Properties predicted by machine learning for real and hypothetical materials.

crystal & space group & functional & remark & result \\
\hline
hexagonal BeLiKF4 & P6_3 & ML-r²SCAN & - & low-frequency dielectric constant 5.1 \\
monolayer ZrS2 on TiS2 & - & ML-r²SCAN+rVV10 & - & work of separation without relaxation 0.2 J/m² \\
tetragonal In3GaPd4Al2 & P-4m2 & ML-r²SCAN & - & predicted bandgap energy 0.0 eV \\
GaW gate on a-SiO2 & - & ML-r²SCAN & a learned potential made the glass; this method failed a lab check & effective gate work function φm,eff 4.3 eV \\